Machine-learning estimates, not calculations

- film of orthorhombic Ru₅Si₃ (010) on columbite-type CaNb₂O₆ (100): ML-estimated r²SCAN+rVV10 (remark: this method failed a lab check: work of separation) work of separation 0.78 J/m²